KInF3 (potassium indium fluoride) (Cmcm) was studied in ML-r2SCAN and r2SCAN+rVV10, where its high-frequency dielectric constant equals 2.50.